| Compound | Space group | Case | Theory | Remark | Result |
|---|---|---|---|---|---|
| sodium zinc sulfide NaZn2S2 | I4/mmm, no. 139 | (001)-oriented surface | ML-DFT (r2SCAN) | - | work function 2.4 eV |
| CFe2Ga | P6_3/mmc, no. 194 | - | ML-DFT (r2SCAN) | - | formation energy 0.1 eV/atom |
| V3Pd deposited on Si (001), with C segregated at the interface | - | - | ML-DFT (r2SCAN) | - | interface energy 0.4 J/m² |
| sinoite-type Si2N2O (010)/Ru (0001) interface | - | - | ML-r²SCAN+rVV10 with HSE06 band edges | - | electron barrier 4.3 eV |
| BNa3P2 | P2_1/c, no. 14 | Mg_Na center | ML-hybrid DFT (HSE06) | further charges may be stable | transition level above valence band (0/-1) 2.3 eV |
| a-TiO2-Ta2O5-GeO2-Nb2O5 (21.2 mol% GeO2, 13.5 mol% Ta2O5 and 4.1 mol% Nb2O5, balance TiO2) | - | - | ML-DFT (r2SCAN) | a learned potential made the glass | static dielectric constant 20 |
| CsGaH8N4 | P4/n, no. 85 | (100)-oriented surface, from the bulk band edges | ML-hybrid DFT (HSE06) | - | ionization potential 5.1 eV |
| alpha-thorium disilicide | - | V_Th (q = 0) center, Th-rich growth conditions | ML-DFT (r2SCAN) | - | formation energy 3.1 eV |
| BaZnO2 (barium zincate) | P3_121, no. 152 | - | ML-hybrid DFT (HSE06) | - | electronic permittivity 3.6 |
| As4CsS3Se5 | Cm, no. 8 | (101)-oriented surface | ML-DFT (r2SCAN) | - | adsorption energy of OH by r2SCAN 0.4 eV |
| CuHfF6 | Pna21 | - | ML-r²SCAN+U | - | formation energy -3.3 eV/atom |
| rhodium titanium chloride RhTiCl7 | Pnnn, no. 48 | - | ML-r²SCAN+rVV10 | - | electron effective mass 6 m_e |
| Sr2P2O7 | Pnma | (100) surface | ML-DFT (r2SCAN) | - | ionization potential 5.8 eV |
| amorphous Mo98Si2 oxynitride with 47% N | - | - | ML-r²SCAN+rVV10 | a learned potential made the glass | density 5.7 g/cm³ |
| C22H19NOSe | P1, no. 1 | - | ML-r²SCAN+rVV10 | - | formation energy 0.0 eV/atom |
| Hf5Ge3 deposited on 3C-SiC (110) | - | - | ML-DFT (r2SCAN) | - | interface energy 1.9 J/m² |
| copper indium chromium selenide CuInCr4Se8 | F-43m, no. 216 | (110)-oriented surface | ML-r²SCAN+rVV10 | - | surface energy 0.8 J/m2 |
| strontium niobium cobalt fluoride SrNb3Co3F23 | P-1, no. 2 | - | ML-DFT (r2SCAN) | - | electronic permittivity 2.5 |
| Mg3Be/amorphous Al2O3 | - | - | ML-DFT (r2SCAN) | a learned potential made the glass; this method failed a lab check | effective work function 3.4 eV |
| Ag6Al4S3Se7Sr | R-3m, no. 166 | - | ML-r²SCAN+rVV10 | - | shear modulus 14 GPa |
| Fr5As2Ru2I3Br15 | Pm | - | ML-r²SCAN+rVV10 | - | formation energy -1.0 eV/atom |
| bismuth ruthenium tungsten oxide Bi16RuW7O48 | P1, no. 1 | - | ML-hybrid DFT (HSE06) | - | predicted band gap 2.0 eV |
| Fe3BiS6 | P1 | - | ML-hybrid DFT (HSE06) | - | predicted band gap 1.4 eV |
| HfH2Se | R3m | Se vacancy | ML-DD-RSH-CAM | further charges may be stable | transition level above valence band (0/-1) 1.1 eV |